Machine-learning estimates, not calculations

As substituting for O paired with La substituting for Zr in baddeleyite (zirconia) was studied in ML-predicted DFT-HSE06, where its binding energy (positive if they attract) (Fermi level at the host's own trapped hole's level) equals 0.89 eV.